Estimated by a model fitted to DFT

estimated DFT-HSE06 predicts that Si on Al's site next to Si on Al's site in alpha-Al2O3 in R-3c (remark: shallow levels aren't counted) has a (0/2+) level relative to the valence band maximum of 6.29 eV.